Estimated by a model fitted to DFT

With estimated HSE06 hybrid DFT, we obtain for Sr on Hf's site next to interstitial Mn in HfO2 (Pca21) (remark: shallow levels aren't counted) a transition level above valence band (-3/-4) of 5.87 eV.